Estimates from a network trained on simulations for materials that may not exist (not simulated directly).

With ML-r2SCAN+rVV10 with HSE06 band edges, we obtain for the P_S defect in AuS4Sb [P-1, no. 2] (in the growth that favours it most) (remark: further charges may be stable) a ΔHf (EF = E_VBM + Eg/2) of 1.71 eV.